Approximate values: calculated results with some random noise added.

The table lists the approximate r2SCAN+rVV10 with HSE06 band edges CBO (Sr<sub>2</sub>Ta<sub>2</sub>O<sub>7</sub> − Ca<sub>2</sub>SiO<sub>4</sub>) for Sr<sub>2</sub>Ta<sub>2</sub>O<sub>7</sub>(010)/Ca<sub>2</sub>SiO<sub>4</sub>(100) as -2.70 eV.
Approximate r2SCAN+rVV10 with HSE06 band edges puts the CBO (FeSe<sub>2</sub> − Te<sub>2</sub>SO<sub>7</sub>) for FeSe<sub>2</sub>(010)/Te<sub>2</sub>SO<sub>7</sub>(010) at 0.35 eV.
Checked the approximate r2SCAN+rVV10 with HSE06 band edges CBO (ZnS − Bi<sub>2</sub>O<sub>2</sub>Se) for cubic ZnS(110)/Bi<sub>2</sub>O<sub>2</sub>Se(103) and got 2.31 eV.
With exchange and correlation described by approximate r2SCAN+rVV10 with HSE06 band edges, the CBO (NaCl − OsP<sub>2</sub>) for NaCl(100)/OsP<sub>2</sub>(010) is 2.92 eV.
Going by approximate r2SCAN+rVV10 with HSE06 band edges, the CBO (BaTiO<sub>3</sub> − Sc<sub>4</sub>C<sub>3</sub>) for orthorhombic BaTiO<sub>3</sub>(010)/Sc<sub>4</sub>C<sub>3</sub>(110) should be about -1.50 eV.
Density functional theory with approximate r2SCAN+rVV10 with HSE06 band edges puts the CBO (Rb<sub>2</sub>SnCl<sub>6</sub> − CaCrO<sub>4</sub>) for Fm-3m Rb2SnCl6(111) on I41/amd CaCrO4(100) at about 0.22 eV.
